Please note that all values here are machine-learned estimates of the indicated method's results, not actual calculations or measurements. Some random noise has been added.

The entry for Li occupying one Sc site immediately neighbouring Br occupying one O site in bixbyite Sc2O3 records the estimated HSE06 pairing energy (isolated neutral defects minus neutral pair, positive if bound) as about 5.83 eV.
Within the estimated r2SCAN approximation, the interface segregation energy (lowest-energy interface site minus semiconductor bulk site) for a single Mg atom replacing Si at the Si(111) face beneath a layer of NbGe2 (remark: an idealized interface) takes the value -3.0 eV.
For Hf at an interstitial site at the boundary between Si(001) and a film of TiNi2Ga (remark: an idealized interface), the minimum segregation energy (interface minus semiconductor interior, at the most favourable site) at the estimated r2SCAN level of theory is -2.4 eV.
The value we adopt for the estimated r2SCAN dopant segregation energy of Cr3Si on Si(110) with interstitial Ti at the interface (remark: an idealized interface) is -2.6 eV.
Next is the interface between Mg(0001) and B-ended VB2(0001) (aluminium diboride structure) containing H at 11.0 atoms per nm² (remark: not checked against measurements), where estimated r2SCAN puts the interfacial work of separation (both surfaces relaxed, impurity retained by the one that binds it more strongly) at 0.8 J/m2.
For a system consisting of a single Mg2Te2V defect in silicon (remark: all defects neutral), the estimated HSE06 overall binding energy is about 8.9 eV.
[estimated HSE06] The neutral-pair binding energy for a single Cu atom replacing Ge and one C atom in an interstitial position on neighbouring sites in SiGe (F-43m) is about 2.3 eV.
